1. ZrSiTe–1L-MoS2 interface: ML-r²SCAN+rVV10 ideal work of separation (unrelaxed) 0.29 J/m2
2. amorphous Si50N34C12H4 at 2.353 g/cm³: ML-DFT (r2SCAN) (remark: a learned potential made the glass) static dielectric constant ε0 9.5